amorphous (HfO$_{2}$)$_{0.85}$(SiO$_{2}$)$_{0.114}$(Y$_{2}$O$_{3}$)$_{0.036}$ / ML-r2SCAN+rVV10 (remark: a learned potential made the glass) / density: 8.46 g/cm³
melt-quenched amorphous Hf$_{0.39}$Zr$_{0.25}$Si$_{0.22}$Al$_{0.14}$O$_{1.93}$ / ML-r2SCAN+rVV10 (remark: a learned potential made the glass) / density: 6.09 g/cm³
amorphous Co82B14Ta4 / ML-r2SCAN (remark: a learned potential made the glass) / density: 9.16 g/cm³
amorphous Al48La43Zr9 oxide / ML-r2SCAN+rVV10 (remark: a learned potential made the glass) / density: 4.95 g/cm³
amorphous Ni$_{54}$Hf$_{37}$P$_{9}$ / ML-r2SCAN (remark: a learned potential made the glass) / density: 11.58 g/cm³
amorphous (Al$_{2}$O$_{3}$)$_{0.714}$(B$_{2}$O$_{3}$)$_{0.19}$(TiO$_{2}$)$_{0.095}$ / ML-r2SCAN+rVV10 (remark: a learned potential made the glass) / density: 3.01 g/cm³
amorphous Zr$_{0.56}$Y$_{0.44}$O$_{1.273}$N$_{0.338}$ / ML-r2SCAN+rVV10 (remark: a learned potential made the glass) / density: 5.32 g/cm³
amorphous Si$_{54}$Sb$_{7}$Te$_{39}$ / ML-r2SCAN+rVV10 (remark: a learned potential made the glass) / density: 4.11 g/cm³
amorphous Ti47Mg31Zr22 oxide / ML-r2SCAN+rVV10 (remark: a learned potential made the glass) / density: 4.14 g/cm³
amorphous Ga$_{27}$Sb$_{23}$Te$_{50}$ / ML-r2SCAN+rVV10 (remark: a learned potential made the glass) / density: 5.59 g/cm³
amorphous W$_{51}$Ni$_{37}$B$_{12}$ / ML-r2SCAN (remark: a learned potential made the glass) / density: 15.17 g/cm³
amorphous Co67Si33 / ML-r2SCAN (remark: a learned potential made the glass) / density: 7.40 g/cm³